Estimates from a network trained on simulations for materials that may not exist.

ML-r2SCAN+rVV10 run on Mg3Te2Se (Immm) finished: cohesive energy Ec = 3.37 eV per atom
ML-r2SCAN meta-GGA run on BaDy(PO4)2 (P-3) finished: volume per atom = 14.8 Å^3/atom
ML-r2SCAN+rVV10 run on Zn3Hg2SeS4 (I-4m2) finished: cohesive energy Ec = 2.74 eV per atom
ML-r2SCAN+rVV10 run on Y3Zn3Sr (I4/mmm) finished: minimum unscreened ħω_p over polarizations = 1.61 eV